Surrogate-model predictions

{"formula": "tetragonal ZrO2", "case": "+2 state of Re_int", "xc": "ML-r2SCAN", "migration barrier [eV]": 2.36}
{"formula": "Ga2O3", "sg": "C2/m", "case": "N migration by the interstitial mechanism, β-phase, charge -1", "xc": "estimated HSE06", "rate-limiting migration barrier [eV]": 1.71}
{"formula": "Si3N4", "case": "+2 state of interstitial Fe, β-phase", "xc": "ML-HSE06", "long-range migration barrier [eV]": 0.38}
{"formula": "ZnTe", "case": "+1 state of the interstitial Zr atom, zinc-blende", "xc": "ML-HSE06", "long-range migration barrier [eV]": 1.34}